compound & system & functional & remark & transition level above valence band (0/-1) [eV] \\
\hline
chalcopyrite MgGeSb$_2$ & Ge-site In (In$_{\mathrm{Ge}}$) & ML-HSE06 & further charges may be stable & 0.0 \\